ML estimates for materials that may not exist (not calculations)

crystal	theory	W_ad (unrelaxed) [J m-2]
ML molybdenum disulfide supported on platinum ditelluride	ML-r²SCAN+rVV10	0.3